Estimated by a model fitted to DFT

C2/m CuAl(001) on Fm-3m SrF2(111); ML-r2SCAN+rVV10 (remark: this method failed a lab check: work of separation); ideal work of separation (W_sep): 0.6 J m⁻²
face-centered cubic aluminum (111)/palmierite-type strontium orthovanadate (01-12); ML-r2SCAN+rVV10 (remark: this method failed a lab check: work of separation); ideal work of separation (W_sep): 0.77 J m⁻²
orthorhombic chrome carbide (001)/orthorhombic silver copper sulfide (110); ML-r2SCAN+rVV10 (remark: this method failed a lab check: work of separation); ideal work of separation (W_sep): 2.29 J m⁻²
rhombohedral Bi₄Se₃ (0001)/cubic rubidium oxide (111); ML-r2SCAN+rVV10 (remark: this method failed a lab check: work of separation); ideal work of separation (W_sep): 0.4 J m⁻²
cubic niobium-tin (111)/hexagonal zirconium (0001); ML-r2SCAN+rVV10; ideal work of separation (W_sep): 3.49 J m⁻²
tetragonal copper dialuminide (101)/tetragonal dicobalt boride (101); ML-r2SCAN+rVV10; ideal work of separation (W_sep): 3.81 J m⁻²
P63mc InN(11-20) on P-4m2 AlInAs2(100) [zincblende (110)]; ML-r2SCAN+rVV10; ideal work of separation (W_sep): 1.52 J m⁻²
cubic Cu₃Au (111)/trigonal Ni₂In₃ (10-10); ML-r2SCAN+rVV10; ideal work of separation (W_sep): 2.6 J m⁻²
B1 potassium fluoride (100)/tetragonal barium tritelluride (001); ML-r2SCAN+rVV10; ideal work of separation (W_sep): 0.19 J m⁻²
interface between rhodium (001) and fluorite-type calcium fluoride (110); ML-r2SCAN+rVV10 (remark: this method failed a lab check: a work of adhesion's change between two substrates); separation work: 0.72 J m⁻²
I41md NbAs(103) on Pm-3m Ni3Ge(110); ML-r2SCAN+rVV10; ideal work of separation (W_sep): 3.34 J m⁻²
trigonal dititanium oxide (0001)/orthorhombic Ir₂Si (010); ML-r2SCAN+rVV10; ideal work of separation (W_sep): 5.89 J m⁻²
tetragonal titanium aluminide (101)/trigonal IrGe₄ (10-10); ML-r2SCAN+rVV10; ideal work of separation (W_sep): 2.93 J m⁻²
cubic zirconium nitride (100)/tetragonal tungsten disilicide (001); ML-r2SCAN+rVV10; ideal work of separation (W_sep): 3.15 J m⁻²
Ta(110) on B-ended ScB2(11−21) (aluminium diboride structure); ML-r2SCAN+rVV10 (remark: this method has passed no lab check, and failed one on pairs that react); separation work: 5.24 J m⁻²
fcc copper (110)/ζ-Fe2N-type divanadium carbide (110); ML-r2SCAN+rVV10; ideal work of separation (W_sep): 4.47 J m⁻²